Surrogate-model predictions

Fm-3m Pt(100) on Im-3m K(111) by ML-r2SCAN+rVV10 -> work of separation 2 J/m²
Fm3̄m Au (100) grown on I4̄2d CuInTe₂ (103) by ML-r2SCAN+rVV10 (remark: this method failed a lab check: work of separation) -> work of separation 1.3 J/m²
Pm3̄m Ni₃Si (111) grown on I4/mcm Nb₅Ge₃ (110) by ML-r2SCAN+rVV10 -> work of separation 4.1 J/m²
Pm3̄m FeNi₃ (111) grown on P3̄m1 Li₂CeP₂ (0001) by ML-r2SCAN+rVV10 (remark: this method failed a lab check: work of separation) -> work of separation 2 J/m²
Fm3̄m CoSi₂ (111) grown on Pnma TiSi (001) by ML-r2SCAN+rVV10 -> work of separation 3.5 J/m²
R3̄m As (0001) grown on P6₃/mmc MoS₂ (0001) by ML-r2SCAN+rVV10 (remark: this method failed a lab check: work of separation) -> work of separation 0.3 J/m²
I4/mmm Pa (110) grown on R3̄m Ba₃V₂O₈ (0001) by ML-r2SCAN+rVV10 (remark: this method failed a lab check: work of separation) -> work of separation 1.7 J/m²
Cmcm ScGe(001) on P-421m BaS3(100) by ML-r2SCAN+rVV10 (remark: this method failed a lab check: work of separation) -> work of separation 1.7 J/m²
Fd3̄m TiW (111) [bcc (111)] grown on F4̄3m ZnS (111)A by ML-r2SCAN+rVV10 (remark: this method failed a lab check: work of separation) -> work of separation 2.8 J/m²
P4mm BaTiO₃ (110) grown on Pmc2₁ ScAlN₂ (110) [wurtzite (10-10)] by ML-r2SCAN+rVV10 -> work of separation 1.4 J/m²
Fm-3m NdSb(100) on I4/mmm In(001) by ML-r2SCAN+rVV10 -> work of separation 1 J/m²
Na(110) on Mo5Si3(101) (W5Si3 structure) by ML-r2SCAN+rVV10 (remark: this method has passed no lab check, and failed one on pairs that react) -> work of separation 1.5 J/m²